These calculated values have been blurred a little, so none is exact.

Based on approximate HSE06 + spin-orbit coupling, the hole barrier from the first layer into the second for the In0.4375Ga0.5625Sb/In0.3125Al0.6875Sb interface (substrate: In0.4375Ga0.5625Sb(001)) is estimated at about 0.3 eV.
Turning to GaAs0.25Sb0.75/In0.5Al0.5As on InP(110), the approximate HSE06 + spin-orbit coupling hole barrier from the first layer into the second amounts to 0.92 eV.
Turning to the In0.5Ga0.5As0.875P0.125/InP interface (substrate: InP(001)), the approximate HSE06 + spin-orbit coupling hole barrier from the first layer into the second amounts to 0.41 eV.
Q: What is the approximate HSE06 + spin-orbit coupling hole barrier from the first layer into the second for MgS/ZnS0.625Te0.375 on GaAs(110)? A: -1.9 eV.
For the InP/In0.75Al0.25As interface (substrate: InP(001)), approximate HSE06 + spin-orbit coupling gives the hole barrier from the first layer into the second as about -0.48 eV.
This section concerns Ge/GaAs0.0625P0.625Sb0.3125 on MgS(110), whose hole barrier from the first layer into the second in approximate HSE06 + spin-orbit coupling is 0.5 eV.
For Ge/Si0.46875Ge0.53125 on Ge(001), the hole barrier from the first layer into the second at the approximate HSE06 + spin-orbit coupling level of theory is about 0.30 eV.
With the approximate HSE06 + spin-orbit coupling functional, the hole barrier from the first layer into the second for the ZnSe0.125Te0.875/ZnTe interface (substrate: ZnTe(110)) works out to 0.0 eV.
Question: For the KTaO3/PbHf0.75Sn0.25O3 interface (substrate: PbHf0.75Sn0.25O3(001)), what is the hole barrier from the first layer into the second in approximate dielectric-dependent hybrid + spin-orbit coupling? Answer: about -0.68 eV.
For the GaAs/In0.1875Ga0.8125P interface (substrate: GaAs(001)), the approximate HSE06 + spin-orbit coupling hole barrier from the first layer into the second is about 0.37 eV.
